Sc2MoO5 in Pnnm; ML-r²SCAN; bulk modulus: 183 GPa
amorphous Zr72Si28 oxynitride with 11% N; ML-r²SCAN (remark: a learned potential made the glass); static dielectric constant: 18
PdRhTiMg(100) surface in F-43m, cubic; ML-RPBE; surface energy: 1.5 J/m2
Ba2O(01-13) surface in P-3m1, trigonal; ML-r²SCAN+D4; work function: 2.3 eV
AgLa3Si4O13(100) surface in P-1, triclinic; ML-r²SCAN; surface energy: 0.7 J/m2
amorphous Ga6Si14As21Se59; ML-HSE (remark: a learned potential made the glass); estimated gap without tail states: 2.4 eV
Ag3PSe4 in Pmn2_1, orthorhombic, V_Se center, in the growth limit that most favours this defect; ML-r²SCAN with HSE06 band edges (remark: further charges may be stable); formation energy with Fermi level in mid gap: 1.0 eV
Dy3FeGe3 in C2/m; ML-r²SCAN+rVV10; energy of formation: -0.8 eV/atom
Y2BaO4 in Pnma, orthorhombic, neutral V_Ba center, barium chemical potential at its upper limit; ML-r²SCAN; defect formation energy: 8.0 eV
Mg2Ti in Pna21; ML-HSE; estimated band gap: 0.0 eV
SrP8 in P-1, triclinic; ML-r²SCAN (remark: without LO-TO splitting); top optical phonon: 487 cm-1
C14H10RuN8Cu2 in C2/m, monoclinic; ML-r²SCAN+rVV10; estimated band gap: 2.0 eV